Estimates, from a fitted model

For each compound: ML-estimated Debye temperature θ_D [kelvin]; ML-estimated thermal conductivity κ [W/(m K)]; ML-estimated shear modulus [GPa]
In2Tl5S6 | 140, 0.58, 11.1
AgNb5Te6 | 189, 1.67, 28.7
Zr0.47La0.53 | 185, 10.0, 19.9
Cu0.9Fe0.1O | 368, 3.95, 39.3
I4/mmm PtRb2H4 | 159, 1.61, 7.0
TiTa2 | 210, 15.5, 40.6
In20Mo4Sb | 188, 4.04, 32.0
P21/c RhZnCa2O6 | 453, 2.98, 49.2
Be0.94Cd0.06Hg2Te3 | 162, 0.78, 18.3
Fe4La3Ge13 | 319, 8.0, 51
Pt2Lu2Ge | 225, 16.0, 50.0
CuS6Sr2W | 245, 0.86, 22.2
Al0.5Rh1.5O3 | 533, 11.2, 92
TaPO | 423, 7.5, 100
GaSi3CN | 713, 21.2, 110
Pt2Lu | 247, 11.3, 79
Ca2PdGe2.1Si0.9 | 316, 16.7, 40.3
I4/mmm LaSr0.53Ba0.47NiO4 | 372, 3.34, 62
Fe2SrSb2 | 213, 2.16, 24.5
Ga2Mo2S7 | 307, 4.71, 29.1
TiAlPt2 | 237, 10.1, 46.4
Ni0.98Pd0.02 | 457, 163, 81
manganese tellurite (MnTeO3) | 305, 1.68, 28.6
YB4Co4 | 634, 16.5, 119
Pb1.38Bi0.62Pd | 154, 15.1, 20.1
KP15 | 295, 4.20, 14.6
SnAs2 | 241, 15.0, 30.0
Ag2PdB | 239, 37.4, 37.6
Sr1.6Sm0.4CoO4 | 397, 1.99, 52
Ni4AgYb | 315, 29.4, 56
YSiPt | 303, 16.0, 65
C3W2Se4Cl8O2 | 151, 1.45, 7.2